Estimates, from a fitted model

Columns: ML-estimated static dielectric constant; ML-estimated bulk modulus K [gigapascals]
CoCl = 6.9 30.2
ZnGeSO6 = 8.5 91
V4CaK2O12 = 8.7 41.3
AlTiNbO6 = 25.6 194
Ba2Ce0.018DyTa0.06Nb0.94O6.04 = 40.6 147
Pnma Cd2H3BrO3 = 9.2 36.7
CuMnNd2O6 = 20.7 157
Ca10Pb16B6O51 = 16.7 103
HoTa0.6Nb0.4PdO6 = 17.8 166
P4/nbm Na1.96K0.04CaV4O12 = 7.8 45.4
NbTiErO6 = 25.5 160
P42/mbc TiSn2S4 = 105 35.0
Y2In2ZnO7 = 12.4 161
Cd2Fe3Cl13 = 7.1 19.3
CaAlGeHO5 = 9.3 118
LaSbO4 = 15.2 111